Estimated by a model fitted to DFT

tetragonal ZrH₂(101) grown on bcc Cr(100) by ML-estimated r2SCAN+rVV10 -> W_sep 2.6 J m-2
tetragonal Cr₅B₃(101) grown on tetragonal FePt(100) by ML-estimated r2SCAN+rVV10 -> W_sep 5.1 J m-2
P6222 TaGe2(10-10) on P63/mmc Zn(0001) by ML-estimated r2SCAN+rVV10 -> W_sep 2.1 J m-2
hexagonal Ti₂InN(0001) grown on AuCu3-type TmIn₃(111) by ML-estimated r2SCAN+rVV10 -> W_sep 3.1 J m-2